Approximate values: calculated results with some random noise added.

The approximate dielectric-dependent hybrid + SOC band offset VBM(PbZr0.5Ti0.5O3) − VBM(LaAl0.25Lu0.75O3) for PbZr0.5Ti0.5O3/LaAl0.25Lu0.75O3 on LaInO3(001) is 0.31 eV.
The approximate HSE06 + SOC prediction for the band offset VBM(GaSb) − VBM(Al0.1875Ga0.8125Sb) of the GaSb/Al0.1875Ga0.8125Sb interface on InAs(001) is 0.12 eV.
In the approximate HSE06 + SOC description of the Zn0.1875Mg0.8125S/ZnSe0.8125Te0.1875 interface on GaAs(001), the band offset VBM(Zn0.1875Mg0.8125S) − VBM(ZnSe0.8125Te0.1875) is about -1.86 eV.
[approximate HSE06 + SOC] The band offset VBM(In0.5Ga0.5As) − VBM(In0.5625Al0.1875Ga0.25As) for the In0.5Ga0.5As/In0.5625Al0.1875Ga0.25As interface on InP(001) is about 0.03 eV.
Note on the Al0.0625Ga0.9375As0.5Sb0.5/In0.75Al0.25As0.4375P0.5625 interface on InP(001): band offset VBM(Al0.0625Ga0.9375As0.5Sb0.5) − VBM(In0.75Al0.25As0.4375P0.5625) with approximate HSE06 + SOC is 0.8 eV.
Within approximate HSE06 + SOC, the band offset VBM(In0.6875Ga0.3125As0.5625P0.4375) − VBM(InAs0.4375P0.5625) for In0.6875Ga0.3125As0.5625P0.4375/InAs0.4375P0.5625 on InP(001) comes to -0.17 eV.
The band offset VBM(GaAs) − VBM(In0.0625Al0.25Ga0.6875As) obtained with approximate HSE06 + SOC for GaAs/In0.0625Al0.25Ga0.6875As on GaAs(001) is about 0.22 eV.
For In0.625Al0.0625Ga0.3125P/GaAs on GaAs(001), the approximate HSE06 + SOC band offset VBM(In0.625Al0.0625Ga0.3125P) − VBM(GaAs) is about -0.76 eV.
Estimated band offset VBM(β-Al1.25In0.5Ga0.25O3) − VBM(β-Al0.75Ga1.25O3) for the β-Al1.25In0.5Ga0.25O3/β-Al0.75Ga1.25O3 interface on β-Ga2O3(010) (remark: this method failed a lab check: barrier for holes) (approximate dielectric-dependent hybrid + SOC): -0.27 eV.
If approximate HSE06 + SOC is used for the In0.4375Al0.25Ga0.3125As0.625P0.375/In0.3125Al0.0625Ga0.625As0.8125P0.1875 interface on InP(001), the resulting band offset VBM(In0.4375Al0.25Ga0.3125As0.625P0.375) − VBM(In0.3125Al0.0625Ga0.625As0.8125P0.1875) is about -0.08 eV.
